Approximate values: calculated results with some random noise added.

With the approximate PBE0 functional, the E_b (energy cost of separating the pair) for Li_Zn′ + Mg_Zn× ⇌ (Li_Zn–Mg_Zn)′ for the Mg_Zn–Li_Zn center in GaInO₄Zn (P2/m, monoclinic, ordered mixed crystal) works out to about 0.25 eV.
Result for Au(111)/Mo₂C(110), approximate r2SCAN+rVV10 level, work of separation (WoS): 2.88 J m⁻².
For reference, the approximate r2SCAN with HSE06 band edges hole barrier height for BeTe(001) with a LaSi₂ overlayer (remark: this method failed a lab check: a barrier's change between two contacts on one III–V crystal; this method failed a lab check: a barrier's change between two nitrides or other such compounds on Si or Ge) is 1.37 eV.
Checked the approximate HSE relative solute energy in bulk Si₀.₅Ge₀.₅ (solute in bulk Ge taken as zero) for interstitial Na at the Si₀.₅Ge₀.₅/Ge(001) interface (incorporated dose: 1.55x10^14 at/cm2) (remark: the alloy is an ordered stand-in) and got about -0.1 eV.
For the ε(−/0) − E_v of the point defect N_O in α-quartz O₂Si, approximate HSE yields 3.62 eV.
The predicted electron barrier height for AlN(000-1) with a ScCu₂Ga overlayer (remark: this method failed its lab check), using approximate r2SCAN with HSE06 band edges, is 1.43 eV.
In approximate r2SCAN+rVV10 with HSE06 band edges, the E_c(CdBr₂) - E_c(PbI₂) associated with CdBr2 on PbI2 is 0.8 eV.
The value we adopt for the approximate r²SCAN segregation energy from bulk Si₀.₅Ge₀.₅ of Be_Ge or Be_Si at the Si₀.₅Ge₀.₅/Si(001) interface (incorporated dose: 1.69x10^14 at/cm2) (remark: the alloy is an ordered stand-in) is 0.09 eV.
The approximate HSE06 + spin-orbit coupling result for the segregation energy with respect to a bulk site of In for Si in plane 3 (site 4, with 4 Si as neighbours) at a contact of amorphous Ti0.50Si0.50 on Si, sample 3 is about -1.3 eV.
Density functional theory with approximate r²SCAN puts the intergranular segregation free energy for Ru alloyed with Zn (T = 750 K) at about -0.65 eV.
For reference, the approximate r²SCAN ε(0/2+) − E_v for Si on La's site next to interstitial H in hexagonal La2O3 (P-3m1) is about 2.06 eV.
For the Hᵢ–Al_Hf center in ferroelectric orthorhombic HfO₂, the ε(2−/0) − E_v expected from approximate r²SCAN is 3.12 eV.
